Estimates, from a fitted model

For each compound: ML-estimated formation enthalpy [eV/atom]; ML-estimated Young modulus [GPa]; ML-estimated room-temperature thermal conductivity [W/(cm K)]; ML-estimated melting temperature T_m [K]; ML-estimated volume per atom [Å³]
Li₁₆.₃₂As₀.₁Si₄: -0.25, 50, 0.019, 970, 15.99
AgHoF₄: -3.3, 73, 0.014, 1200, 13.86
Na0.018Cu1.782Se: -0.20, 47.6, 0.017, 1200, 16.95
TeNdI: -1.7, 34.5, 0.011, 1400, 38.1
Cs₂SbPdBr₉: -1.1, 13.2, 0.0046, 580, 35.4
TlIO₂F₂: -1.1, 26.3, 0.0050, 540, 18.07
Rb₃TaBr₈: -1.6, 13.6, 0.0043, 830, 34.3
Mn₂FeGeS₄: -0.69, 73, 0.015, 1300, 19.16